Compound	Symmetry	System	Method	Remark	Result
Cs₂GeF₆	Fm3̄m, #225	-	ML-r2SCAN+U	without LO-TO splitting	highest zone-center phonon frequency 605 cm⁻¹
GaAl₃N₄ (gallium aluminum nitride)	Pm, #6	Al_Ga–Ga_Al double antisite, charge: 0	ML-r²SCAN	-	energy to exchange two nearby atoms -0.07 eV
amorphous Fe83Ca10C7	-	-	ML-r²SCAN	a learned potential made the glass	formation energy 0.17 eV/atom
Bi₄Se₃S₃	Pmc2₁, #26	H interstitial, under the most favorable growth conditions for the defect	ML-r2SCAN+rVV10 with HSE06 band edges	further charges may be stable	formation energy with Fermi level in mid gap 0.61 eV
Mg2CdO3	Cmc21	(010) surface	ML-r²SCAN	-	ionization potential 5.82 eV
Y4SbS4I	C2/m	(101) surface	ML-r²SCAN	-	surface energy 0.46 J/m²
WO₃ (tungsten oxide)	P4/ncc, #130	(102) slab, from the bulk band edges	ML-r²SCAN	-	ionization potential 8.93 eV
In₂Sn₂O₇ (indium tin oxide)	Fd3̄m, #227	-	ML-r2SCAN+rVV10	-	formation energy -1.87 eV per atom
intermetallic PdTi₃Mg₁₂	Amm2, #38	-	ML-HSE	-	estimated band gap 0.00 eV
C11H15P5O3S	P21	-	ML-r2SCAN+rVV10	-	mean electron effective mass 5.9 electron masses
a-Ho₀.₇Ca₀.₃O₁.₃₅/GaN heterojunction	-	-	ML-r2SCAN with hybrid band edges	a learned potential made the glass; this method failed a lab check; 4f levels left out	electron barrier 1.30 eV
glassy As₀.₃₁Sb₀.₄Te₀.₂₉	-	-	ML-r2SCAN+rVV10	a learned potential made the glass	density 5.79 g/cm³